Formula  Space group  Functional  Mean electron mass [electron masses]
ClCuN₄Se₃  P2₁/c, monoclinic  ML-r²SCAN+rVV10  3.2
LiAgCdSe2  P3m1  ML-r2SCAN  0.121
ClHMnO  Pnma, orthorhombic  ML-r2SCAN  0.44
C₁₄H₁₁EuN₂O₁₁  P1̄, triclinic  ML-r²SCAN+rVV10  24.2
Cs₂Mo₃O₁₂Zr  C2/c, monoclinic  ML-r2SCAN  3.5
Ag2HgSeCl2  Cmc21  ML-r²SCAN+rVV10  0.33
Bi₂Li₃O₆Ru  P1, triclinic  ML-r2SCAN  4.2
LiIn2AgAs2Se7  I-4  ML-r²SCAN+rVV10  0.88